Source of all values: a machine-learned model estimating the named method's output, not calculations or measurements. Some random noise has been added.

The short answer is that the surrogate hybrid DFT (HSE06) E_b (isolated defects minus complex) for neutral pair from neutral constituents for interstitial Co next to interstitial Ta in diamond cubic Si (Fd-3m) is 1.5 eV.
Turning to substitutional Nb complexed with the O interstitial in Si (silicon), the surrogate hybrid DFT (HSE06) binding energy of the complex for neutral pair from neutral constituents (positive = bound) amounts to about 1.48 eV.
Question: For the (Se_Si + Cl_i) complex in diamond cubic Si (Fd-3m), what is the binding energy Eb (neutral pair from neutral constituents, energy released on pairing) in surrogate hybrid DFT (HSE06)? Answer: 1.4 eV.
If surrogate hybrid DFT (HSE06) is used for a pair made of a gold interstitial and a zinc interstitial in zinc-blende SiGe (atomically ordered alloy), the resulting binding energy (positive if they attract) (between neutral defects) is 1.4 eV.
Property: complex binding energy (neutral pair from neutral constituents, positive means attraction); system: Be on Si's site next to Nb on Ge's site in zinc-blende SiGe (F-43m, an ordered alloy); surrogate hybrid DFT (HSE06) value: 1.65 eV.
The entry for Y on Si's site next to interstitial Na in diamond cubic Si (Fd-3m) records the surrogate hybrid DFT (HSE06) association energy (positive if bound) for neutral pair from neutral constituents as 2.3 eV.
The predicted E$_{bind}$ (positive = bound) for neutral pair from neutral constituents for the Nb–S complex (Nb$_{\mathrm{Si}}$–S$_{\mathrm{Si}}$) in zinc-blende Si$_{0.5}$Ge$_{0.5}$ (No. 216, ordered alloy phase), using surrogate hybrid DFT (HSE06), is about 1.0 eV.
The predicted binding energy (positive if they attract) (between neutral defects) for the Zr-Zr pair (Zr_i–Zr_Si) in zincblende Si0.5Ge0.5 (F-43m, an ordered alloy), using surrogate hybrid DFT (HSE06), is 1.87 eV.
Surrogate hybrid DFT (HSE06) binding energy (positive if they attract) (between neutral defects) for the Fe_Ge-Ag_i associate in diamond-cubic germanium: about 1.9 eV.
